Surrogate-model predictions

{"compound": "P4/mcc NbTe4(100) on P42/mnm TiO2(110)", "method": "surrogate r2SCAN+rVV10", "remark": "this method failed a lab check: work of separation", "work of separation [J/m²]": 0.38}
{"compound": "CoB(110) [Pnma]/RbHoS2(10-14) [R-3m]", "method": "surrogate r2SCAN+rVV10", "remark": "this method failed a lab check: work of separation", "work of separation [J/m²]": 1.4}
{"compound": "Rh(111) [Fm-3m]/Ge4As2Te7(0001) [R-3m]", "method": "surrogate r2SCAN+rVV10", "remark": "this method failed a lab check: work of separation", "work of separation [J/m²]": 1.95}
{"compound": "Ag(001) deposited on Zr-terminated Zr2SnC(0001) (211 MAX structure)", "method": "surrogate r2SCAN+rVV10", "remark": "this method has passed no lab check, and failed one on pairs that react", "work of separation [J/m²]": 3.14}
{"compound": "P63/m Nb3S4(11-20) on Pm-3m TmIn3(100)", "method": "surrogate r2SCAN+rVV10", "work of separation [J/m²]": 1.37}
{"compound": "K2Se(111) [Fm-3m]/TiS2(0001) [P-3m1]", "method": "surrogate r2SCAN+rVV10", "work of separation [J/m²]": 0.36}
{"compound": "TaP(103) [I4_1md]/NaI(110) [Fm-3m]", "method": "surrogate r2SCAN+rVV10", "remark": "this method failed a lab check: work of separation", "work of separation [J/m²]": 0.36}
{"compound": "DyH2(110) [Fm-3m]/Bi12SiO20(110) [I23]", "method": "surrogate r2SCAN+rVV10", "remark": "this method failed a lab check: work of separation", "work of separation [J/m²]": 1.8}
{"compound": "LaPt2(111) [Fd-3m]/SrTiN2(001) [P4/nmm]", "method": "surrogate r2SCAN+rVV10", "remark": "this method failed a lab check: work of separation", "work of separation [J/m²]": 1.24}
{"compound": "Mo5Ge3(100) [I4/mcm]/YNi2(100) [Fd-3m]", "method": "surrogate r2SCAN+rVV10", "work of separation [J/m²]": 2.92}
{"compound": "BeF2(10-10) [P3_121]/Sr3GeO(100) [Pnma]", "method": "surrogate r2SCAN+rVV10", "work of separation [J/m²]": 1.12}
{"compound": "SnF3(111) [Fm-3m]/MgB7(001) [Imma]", "method": "surrogate r2SCAN+rVV10", "work of separation [J/m²]": 1.72}
{"compound": "W(110) [Im-3m]/MgF2(110) [P4_2/mnm]", "method": "surrogate r2SCAN+rVV10", "remark": "this method failed a lab check: work of separation", "work of separation [J/m²]": 0.69}
{"compound": "R-3m As(0001) on P4/mmm CoPt(100)", "method": "surrogate r2SCAN+rVV10", "work of separation [J/m²]": 2.2}
{"compound": "LaRh2(100) [Fd-3m]/YbIn(100) [Pm-3m]", "method": "surrogate r2SCAN+rVV10", "work of separation [J/m²]": 3.26}
{"compound": "Ir(001) deposited on WSi-terminated W5Si3(110) (W5Si3 structure)", "method": "surrogate r2SCAN+rVV10", "remark": "this method has passed no lab check, and failed one on pairs that react", "work of separation [J/m²]": 5.81}